Wherever a method is named below, the value is a machine-learned estimate of what it would give, not a calculation or measurement. Some random noise has been added.

When Mo on In's site next to Si on O's site in bixbyite In2O3 (Ia-3) is treated with estimated HSE, the binding energy (neutral defects, energy cost of separating the pair) is about -0.01 eV.
Using estimated HSE, we find that the pair binding energy (energy cost of separating the pair) for neutral pair from neutral constituents for a complex of a vanadium-for-zirconium substitution and palladium at an interstitial site in monoclinic zirconium(IV) oxide (P21/c, monoclinic) is about 1.0 eV.
Result for Si on Sb's site next to Te on Sb's site in zinc-blende GaSb (F-43m), estimated HSE level, pair binding energy for neutral pair from neutral constituents (isolated defects minus complex): 0.9 eV.
This section concerns a dopant-vacancy complex of composition S4V in diamond cubic Si (#227) after capturing the Pt_i defect (remark: all defects neutral), whose stepwise interstitial binding energy in estimated HSE is 1.2 eV.
For a system consisting of an interface holding H impurities at 9.8e14 cm⁻² between NiAl(110) and LaScO3(100) (orthorhombic perovskite structure) (remark: this method failed a lab check: a work of adhesion's change between two substrates), the estimated r2SCAN+rVV10 relaxed adhesion energy (work per area to split the interface, minimized over which surface keeps the impurity) is about 1.5 J/m2.
In the case of the HfGa3 (relaxed from COD 1522705)/Si(110) heterointerface hosting an interstitial S atom (remark: an idealized interface), the segregation energy per dopant atom from estimated r²SCAN is -2.7 eV.
For a system consisting of the Ga_Ca–Hf_i center in CaF2 (Fm-3m, no. 225), the estimated HSE binding energy (positive if they attract) (between neutral defects) is 2.5 eV.
